Throughout this document, values are a machine-learned model's estimates of what the named functional would produce, not calculations or measurements. Some random noise has been added.

We report the ML-predicted r2SCAN+rVV10 film-substrate work of separation (including relaxation, with the impurity remaining on the surface where it is more stable) for the Co(0001)/SrO-ended cubic perovskite-type SrTiO3(001) interface after the addition of B at an areal density of 5.3 nm^-2 (remark: this method failed a lab check: a work of adhesion's change between two substrates) as 2.9 J/m2.
With the ML-predicted r2SCAN+rVV10 functional, the work of separation after relaxation for an interface holding Cl at an areal density of 9.7 nm^-2 between Ag(111) and Ti-ended Ti2SC(0001) (211 MAX structure) (remark: this method has passed no lab check, and failed one on pairs that react) works out to 0.5 J/m2.
The ML-predicted r2SCAN functional places the work of separation for a layer of Sn(100) on a substrate of SnO2(101) (rutile structure) with 6.4 atoms of Cr per square nanometre sandwiched between them (remark: not checked against measurements) at 0.5 J/m2.
We report the ML-predicted r2SCAN+rVV10 relaxed film-substrate work of separation for Mo-ended CuAl2-type Mo2B(001) covered first with 8.7 atoms of N per square nanometre and then with Sn(100) (remark: this method has passed no lab check, and failed one on pairs that react) as 1.1 J/m2.
For Pd(111) in contact with ZrO2(110) (polar orthorhombic hafnia structure) across an interface containing a sheet density of 1.2e15 Ti atoms per cm² (remark: not checked against measurements), the impurity-modified work of separation expected from ML-predicted r2SCAN is 1.59 J/m2.
Going by ML-predicted r2SCAN, the work of separation after relaxation for Zn(0001) bonded to TiO2(110) (rutile structure) with N at 9.1 atoms per nm² in between (remark: not checked against measurements) should be 0.1 J/m².
If ML-predicted r2SCAN+rVV10 is used for Ta(110) on rhombohedral trifluoride-type AlF3(10-10) with B at a dose of 1.1e15 cm^-2 trapped beneath the film (remark: this method failed a lab check: a work of adhesion's change between two substrates), the resulting relaxed adhesion energy (work per area to split the interface, minimized over which surface keeps the impurity) is 0.6 J/m2.
For the relaxed work of separation for the Pb(001)/NiSi(111) (MnP structure) junction incorporating 4.4 atoms/nm² of H (remark: not checked against measurements), the ML-predicted r2SCAN value is 0.92 J/m2.
The ML-predicted r2SCAN number for the impurity-modified work of separation of SrO(110) (rock salt structure) covered first with P at 9.8 atoms per nm² and then with Sn(100) (remark: not checked against measurements) is 0.17 J/m².
